ML-r2SCAN predicts that a-HfO₂ with a crystalline Zr₃PtN₄ metal gate, with 2 O/nm² at the interface (remark: a learned potential made the glass) has an unrelaxed W_ad of 4.0 J/m^2. ML-r2SCAN predicts that NbSc on amorphous ZrO2 (remark: a learned potential made the glass) has an unrelaxed W_ad of 4.6 J/m^2. ML-r2SCAN predicts that a-SiO₂ with a Lu₃Si metal gate (remark: a learned potential made the glass) has an unrelaxed W_ad of 3.1 J/m^2. ML-r2SCAN predicts that a-Al₂O₃ with a crystalline Ti₃TaN₄ metal gate, with 2 O/nm² at the interface (remark: a learned potential made the glass) has an unrelaxed W_ad of 2.6 J/m^2. ML-r2SCAN gives a-ZrO₂ with a HfMn metal gate (remark: a learned potential made the glass) an unrelaxed W_ad of 4.0 J/m^2. ML-r2SCAN gives a-HfO₂ with a crystalline Ru₃Ti metal gate, with 2 O/nm² at the interface (remark: a learned potential made the glass) an unrelaxed W_ad of 3.1 J/m^2. ML-r2SCAN predicts that a-HfO₂ with a crystalline LaC metal gate (remark: a learned potential made the glass) has an unrelaxed W_ad of 2.9 J/m^2. ML-r2SCAN predicts that a-Al₂O₃ with a crystalline HfW metal gate (remark: a learned potential made the glass) has an unrelaxed W_ad of 3.9 J/m^2.